## orthorhombic Pd5Ga2Ge (space group Pbam, #55)
ML-r2SCAN results
interband ε2 (1.25 eV): 25.4

## orthorhombic Zr10Ta5Co9Ni6 (space group Immm, #71)
ML-r2SCAN results
interband ε2 (1.25 eV): 37.8

## cubic NbAlCrMn (space group F-43m, #216)
ML-r2SCAN results
interband ε2 (1.25 eV): 27.7

## tetragonal Cu4Pd4In (space group I4/mmm, #139)
ML-r2SCAN results
interband ε2 (1.25 eV): 22.1

## tetragonal AuPd6Al (space group P4/mmm, #123)
ML-r2SCAN results
interband ε2 (1.25 eV): 26.6

## monoclinic RhPd3Mg2 (space group Cm, #8)
ML-r2SCAN results
interband ε2 (1.25 eV): 34.1

## tetragonal TiV13NiSn (space group I4mm, #107)
ML-r2SCAN results
interband ε2 (1.25 eV): 44.5

## monoclinic Ba9Ra6Bi13 (space group C2/m, #12)
ML-r2SCAN+rVV10 results
interband ε2 (1.25 eV): 4.36

## tetragonal Ba5BiSe4 (space group P4mm, #99)
ML-r2SCAN+rVV10 results
interband ε2 (1.25 eV): 0.75

## orthorhombic Bi3Pd4Ge2 (space group Cmce, #64)
ML-r2SCAN results
interband ε2 (1.25 eV): 41.2

## tetragonal Sc3NbGe12 (space group P4/mmm, #123)
ML-r2SCAN results
interband ε2 (1.25 eV): 49.0

## orthorhombic Ag3In2Ge (space group Cmcm, #63)
ML-r2SCAN results
interband ε2 (1.25 eV): 40.3